Estimates from a network trained on simulations:

Calculations on the monoclinic CaY2TiO6(111) surface (space group P2_1/c) (from the bulk band edges) with ML-DFT (r2SCAN) yield an E_vac − E_VBM of 6.31 eV.
With ML-hybrid DFT (HSE06), we obtain for the monoclinic BiSb3S6(10-1) surface (space group P2_1/m) (from the bulk band edges) an E_vac − E_VBM of 5.62 eV.